Output of a DFT surrogate for materials that may not exist:

Calculations on rhombohedral NiBGe in R-3m with ML-r2SCAN meta-GGA yield a bulk modulus of 164 GPa.
Calculations on Na6Cd2AsBrCl6 in I-42d with ML-r²SCAN+rVV10 yield a bulk modulus of 24.2 GPa.
Calculations on tetragonal Zr₄CoSi₄Ge in P4mm with ML-r²SCAN+rVV10 yield a bulk modulus of 147 GPa.
Calculations on trigonal Ba₈Pt₇HfTe₈O₄₈ in P312 with ML-r2SCAN meta-GGA yield a bulk modulus of 98 GPa.